Estimated by a model fitted to DFT

rutile GeO2, P interstitial in the -1 charge state by ML-estimated r2SCAN -> migration enthalpy 1.62 eV
TiO2 (P42/mnm), Ga_int [+1], rutile by ML-predicted r2SCAN -> migration barrier 0.91 eV
SnO (P4/nmm), Fe migration by the interstitial mechanism, tetragonal, charge +2 by surrogate r2SCAN -> diffusion barrier 0.54 eV
Si2N2O (Cmc21), Fe migration by the interstitial mechanism, orthorhombic, charge +3 by ML-estimated r2SCAN -> energy barrier for diffusion (excluding formation) 0.69 eV
Cu2O, diffusing Ru interstitials, q = +3, cuprite by ML-estimated r2SCAN -> migration barrier 1.01 eV
Y3Al5O12 (Ia-3d), migration of interstitial germanium, garnet, charge -2 by estimated r2SCAN -> energy barrier for diffusion (excluding formation) 0.85 eV
GaSb, interstitial Ru atoms carrying total charge +2, zinc-blende by surrogate r2SCAN -> diffusion barrier 0.99 eV
YF3, As_int in charge state +3, orthorhombic by ML-estimated r2SCAN -> kinetic barrier to long-range diffusion 1.66 eV
ZrSiO4, mobile interstitial S in the +2 charge state, zircon-type by surrogate HSE06 -> long-range migration barrier 1.37 eV
C, O_C + V_C complex [-1], diamond-cubic by ML-HSE06 -> migration barrier 6.03 eV
HfSiO4 (I41/amd), Ag_int^+2, zircon-type by surrogate r2SCAN -> migration barrier 0.27 eV
fcc Au, vacancy-mediated Lu_Au (V_Au partner) by ML-predicted r2SCAN -> activation energy for migration 1.37 eV
GaP, W substituting Ga and migrating via a Ga vacancy in charge state 0, zinc-blende by ML-r2SCAN -> long-range migration barrier 2.41 eV
SnO2 (P42/mnm), interstitial carbon diffusion, rutile, charge 0 by ML-predicted r2SCAN -> migration barrier 1.69 eV
ZrO2 (P21/c), N on interstitial sites [+1], monoclinic by estimated r2SCAN -> migration barrier 2.36 eV
hexagonal La2O3, Sn(i) [+2] by estimated r2SCAN -> activation energy for migration 1.09 eV
CaF2 (Fm-3m), Cr migration by the interstitial mechanism, fluorite-type, charge +3 by ML-estimated r2SCAN -> migration barrier 2.4 eV
ZnS (F-43m), interstitial platinum diffusion, zinc-blende, charge +2 by surrogate r2SCAN -> migration barrier 0.93 eV
GaN (P63mc), P migration by the vacancy mechanism, wurtzite, on N's site, paired with a vacancy of N, charge +3 by ML-estimated r2SCAN -> migration barrier 3 eV
3C-SiC (F-43m, No. 216), vanadium interstitial migration, +2 charge state by ML-HSE06 -> migration barrier 2.8 eV
Al2O3 (R-3c), W(Al) diffusing via V(Al) with charge -3, corundum by ML-predicted r2SCAN -> migration barrier 2.76 eV
Si (Fd-3m), Al migration by the interstitial mechanism, diamond-cubic, charge -1 by ML-estimated r2SCAN -> migration barrier 0.97 eV
rock-salt MgO, substitutional As on the Mg sublattice diffusing with a Mg vacancy with charge +1 by surrogate r2SCAN -> hopping barrier for long-range diffusion 2.9 eV
In2O3 (Ia-3), cobalt migration by the interstitial mechanism, bixbyite, charge +1 by ML-predicted HSE06 -> long-range migration barrier 0.8 eV
wurtzite AlN, Pt atom at an interstitial site [+2] by ML-predicted HSE06 -> rate-limiting migration barrier 1.85 eV
C54 TiSi2, F(Ti) diffusing via V(Ti) by estimated r2SCAN -> migration barrier 3.93 eV
tetragonal SrTiO3, +3 state of interstitial Al atoms by surrogate r2SCAN -> rate-limiting migration barrier 1.04 eV
ZnSe (F-43m), Fe(i) in the +3 charge state, zinc-blende by ML-r2SCAN -> rate-limiting migration barrier 0.68 eV
rhombohedral LiTaO3, diffusing Ge interstitials [+4] by ML-predicted r2SCAN -> migration barrier 2.51 eV
ZrN (Fm-3m), Zn_Zr-V_Zr pair, rock-salt by surrogate r2SCAN -> rate-limiting migration barrier 3.45 eV
Y2O3 (Ia-3), interstitial B with charge -1, bixbyite by surrogate r2SCAN -> migration barrier 1.78 eV
CoSi2, Sn_Si with a neighbouring V_Si, fluorite-type by ML-estimated r2SCAN -> migration barrier 2.16 eV